Estimated by a model fitted to DFT

According to surrogate r2SCAN+rVV10, Fm-3m VN(100) grown on Fm-3m NaI(100) (remark: this method failed a lab check: work of separation) has a separation work of 0.34 J/m^2.
At the surrogate r2SCAN+rVV10 level, Pm-3n V3Sb(100) on Fm-3m SrSe(100) (remark: this method failed a lab check: work of separation) shows a separation work of 1.01 J/m^2.
According to surrogate r2SCAN+rVV10, P6/mmm AlB2(0001) grown on P63/mcm Zr5Si3(0001) has a separation work of 3.52 J/m^2.
According to surrogate r2SCAN+rVV10, I4/mcm Cr5B3(001) on P-3m1 SiTe2(01-11) has a separation work of 3.93 J/m^2.
At the surrogate r2SCAN+rVV10 level, R-3m Tl2O(0001) grown on I4/mmm Ba3In2O6(001) shows a separation work of 0.42 J/m^2.
According to surrogate r2SCAN+rVV10, I4/mmm Y2BiO2(001) grown on F-43m ZnS(110) (remark: this method failed a lab check: work of separation) has a separation work of 1.56 J/m^2.
According to surrogate r2SCAN+rVV10, P-421m BaSe3(100) grown on Fm-3m LiI(110) has a separation work of 0.36 J/m^2.
At the surrogate r2SCAN+rVV10 level, Fm-3m NbN(100) grown on Pna21 ZnCl2(010) (remark: this method failed a lab check: work of separation) shows a separation work of 0.9 J/m^2.
According to surrogate r2SCAN+rVV10, Pm-3n W(111) grown on Fm-3m Fe3Si(111) has a separation work of 6.79 J/m^2.
At the surrogate r2SCAN+rVV10 level, P4/mmm FePt(101) grown on Pnma ZrGe(010) shows a separation work of 3.24 J/m^2.
According to surrogate r2SCAN+rVV10, Fm-3m Ca(111) grown on Cmcm AgCuS(100) (remark: this method failed a lab check: work of separation) has a separation work of 2.21 J/m^2.
At the surrogate r2SCAN+rVV10 level, Fd-3m LuIr2(111) grown on I4/mmm Sr3Ti2O7(001) (remark: this method failed a lab check: work of separation) shows a separation work of 1.49 J/m^2.
According to surrogate r2SCAN+rVV10, P63/mmc Mg(0001) on Pnma PtSi(101) has a separation work of 2.54 J/m^2.
At the surrogate r2SCAN+rVV10 level, P41212 TeO2(101) grown on Fm-3m PbTe(100) shows a separation work of 0.52 J/m^2.
According to surrogate r2SCAN+rVV10, I4/mmm NbPd3(001) grown on P-3m1 HfSe2(0001) (remark: this method failed a lab check: work of separation) has a separation work of 1.19 J/m^2.
At the surrogate r2SCAN+rVV10 level, P4/mmm CoPt(100) grown on Pnma BiF3(010) (remark: this method failed a lab check: work of separation) shows a separation work of 0.91 J/m^2.